Neural-network predictions for materials that may not exist (not calculations)

Within ML-DFT (r2SCAN), Rb2PbCr2O8 (Pm) is found to have an effective mass of a hole (m*_h) of 6.3 mₑ.
Se vacancy in Li2SiSe3 (P21/c) (in the growth that favours it most) was studied in ML-r2SCAN with HSE06 band edges (remark: further charges may be stable), where its formation energy ΔE_f with the Fermi level at the center of the bandgap equals 1.49 eV.
A (010) slab of CsCeMnSe3 (Cmcm) was studied in ML-DFT (r2SCAN), where its IP equals 2.11 eV.
KNaAg6S4 (P4/m) was studied in ML-DFT (r2SCAN), where its electronic dielectric permittivity ε_el (r2SCAN meta-GGA) equals 6.51.